Machine-learning estimates, not calculations

{"compound": "cubic KH (100) deposited on rhombohedral RbHoS2 (11-20)", "method": "ML-estimated r2SCAN+rVV10", "work of separation [J m-2]": 0.4}
{"compound": "Ga(010) on Pt-ended PtCoO2(0001) (delafossite structure)", "method": "ML-estimated r2SCAN+rVV10", "remark": "this method has passed no lab check, and failed one on pairs that react", "work of separation [J m-2]": 4.5}
{"compound": "tetragonal Hf3Si2 (100) deposited on cubic TaC (100)", "method": "ML-estimated r2SCAN+rVV10", "work of separation [J m-2]": 2.8}
{"compound": "hexagonal Ti2AlC (0001) deposited on rhombohedral CdCN2 (01-12)", "method": "ML-estimated r2SCAN+rVV10", "remark": "this method failed a lab check: work of separation", "work of separation [J m-2]": 3.5}
{"compound": "orthorhombic Ru5Si3 (100) deposited on orthorhombic BaCl2 (001)", "method": "ML-estimated r2SCAN+rVV10", "remark": "this method failed a lab check: work of separation", "work of separation [J m-2]": 0.9}
{"compound": "cubic YAg (111) deposited on cubic TmTl (111)", "method": "ML-estimated r2SCAN+rVV10", "work of separation [J m-2]": 2.7}
{"compound": "hexagonal Tc (10-10) deposited on cubic TiTc (100)", "method": "ML-estimated r2SCAN+rVV10", "work of separation [J m-2]": 5.4}
{"compound": "Pnma Sn2S3(001) on Fm-3m NaH(100)", "method": "ML-estimated r2SCAN+rVV10", "work of separation [J m-2]": 0.3}
{"compound": "hexagonal MnBi (10-10) deposited on W (100) (Pm-3n)", "method": "ML-estimated r2SCAN+rVV10", "work of separation [J m-2]": 2.9}
{"compound": "cubic Ti3AlN (100) deposited on rhombohedral Sb2TeSe2 (0001)", "method": "ML-estimated r2SCAN+rVV10", "remark": "this method failed a lab check: work of separation", "work of separation [J m-2]": 1.6}
{"compound": "Cu (001)/Al-terminated Ta2AlC (0001) (211 MAX structure) interface", "method": "ML-estimated r2SCAN+rVV10", "remark": "this method has passed no lab check, and failed one on pairs that react", "work of separation [J m-2]": 3.6}
{"compound": "cubic SrTl (110) deposited on tetragonal Gd2BiO2 (103)", "method": "ML-estimated r2SCAN+rVV10", "work of separation [J m-2]": 1.2}
{"compound": "Cmcm CaAg(001) on I-42m Cu2HgSiTe4(001)", "method": "ML-estimated r2SCAN+rVV10", "remark": "this method failed a lab check: work of separation", "work of separation [J m-2]": 1.5}
{"compound": "P-3m1 MgBr2(0001) on C2/c LaNbO4(22-1)", "method": "ML-estimated r2SCAN+rVV10", "work of separation [J m-2]": 0.5}
{"compound": "Ni (001)/SnO2-terminated BaSnO3 (001) (cubic perovskite structure) interface", "method": "ML-estimated r2SCAN+rVV10", "remark": "this method failed a lab check: a work of adhesion's change between two substrates", "work of separation [J m-2]": 2.3}
{"compound": "C2/c SrGeO3(10-1) on Cmcm CaSO4(010)", "method": "ML-estimated r2SCAN+rVV10", "work of separation [J m-2]": 0.8}